Neural-network predictions for real and hypothetical materials.

With an ML model of a learned potential, we obtain for amorphous Al/Ti-doped SiO₂ (7 cation % Al and 6 cation % Ti) a specific mass of 2.20 g cm⁻³.
With an ML model of a learned potential, we obtain for amorphous Si84Al9Ti7 oxynitride with 30% N a specific mass of 2.60 g cm⁻³.
Calculations on amorphous gallium-arsenic-antimony-selenium-sulfur (12 at.% Ga, 14 at.% As, 6 at.% Sb, 28 at.% Se and 40 at.% S) with an ML model of a learned potential yield a specific mass of 3.75 g cm⁻³.
With an ML model of a learned potential, we obtain for amorphous silicon-antimony-tellurium-sulfur (11 at.% Si, 22 at.% Sb, 39 at.% Te and 28 at.% S) a specific mass of 4.50 g cm⁻³.
Calculations on amorphous Ge18Sb9Se57Te16 with an ML model of a learned potential yield a specific mass of 4.54 g cm⁻³.
Calculations on a-(Sc₀.₅₉Y₀.₃₂La₀.₀₉)₂O₃ with an ML model of a learned potential yield a specific mass of 4.48 g cm⁻³.
Calculations on a-Ti-Nb-Si-O (cation ratio Ti:Nb:Si = 51:26:23) with an ML model of a learned potential yield a specific mass of 3.83 g cm⁻³.
Calculations on amorphous gallium-tellurium-selenium (7 at.% Ga, 61 at.% Te and 32 at.% Se) with an ML model of a learned potential yield a specific mass of 5.33 g cm⁻³.
With an ML model of a learned potential, we obtain for a-(Si₀.₈₁Ti₀.₁₉)O₂ a specific mass of 2.34 g cm⁻³.
With an ML model of a learned potential, we obtain for amorphous gallium-arsenic-selenium-sulfur (4 at.% Ga, 26 at.% As, 12 at.% Se and 58 at.% S) a specific mass of 3.05 g cm⁻³.
With an ML model of a learned potential, we obtain for amorphous germanium-silicon-selenium-sulfur (17 at.% Ge, 18 at.% Si, 17 at.% Se and 48 at.% S) a specific mass of 2.50 g cm⁻³.
Calculations on a-GeS₃ with an ML model of a learned potential yield a specific mass of 2.27 g cm⁻³.
Calculations on a-Si₂₃.₄Y₁₃.₄Ti₁.₅O₄₅N₁₆.₆ with an ML model of a learned potential yield a specific mass of 3.64 g cm⁻³.
With an ML model of a learned potential, we obtain for amorphous La59Si29Sr12 oxynitride with 30% N a specific mass of 5.23 g cm⁻³.
Calculations on amorphous germanium-antimony-tellurium-sulfur (39 at.% Ge, 16 at.% Sb, 11 at.% Te and 34 at.% S) with an ML model of a learned potential yield a specific mass of 4.40 g cm⁻³.
Calculations on amorphous Si28As10Sb13Te49 with an ML model of a learned potential yield a specific mass of 4.67 g cm⁻³.
Calculations on a-Si₁₉.₉Y₁₃.₃Ta₃.₇O₅₁.₈N₁₁.₄ with an ML model of a learned potential yield a specific mass of 4.19 g cm⁻³.
Calculations on amorphous Ta80Si16Y4 oxide with an ML model of a learned potential yield a specific mass of 5.81 g cm⁻³.
With an ML model of a learned potential, we obtain for a-Si₁₉.₁Y₁₂.₇La₇.₉O₄₂.₈N₁₇.₅ a specific mass of 4.46 g cm⁻³.
Calculations on amorphous silicon-antimony-selenium (3 at.% Si, 12 at.% Sb and 85 at.% Se) with an ML model of a learned potential yield a specific mass of 4.38 g cm⁻³.
Calculations on a-Si-Mg-Ti-O (cation ratio Si:Mg:Ti = 49:45:6) with an ML model of a learned potential yield a specific mass of 2.62 g cm⁻³.
Calculations on amorphous Si76Ta24 oxynitride with 22% N with an ML model of a learned potential yield a specific mass of 3.72 g cm⁻³.
With an ML model of a learned potential, we obtain for amorphous Si42Pt36Mg22 oxide a specific mass of 3.62 g cm⁻³.
With an ML model of a learned potential, we obtain for amorphous As77Ta20Y3 oxide a specific mass of 4.41 g cm⁻³.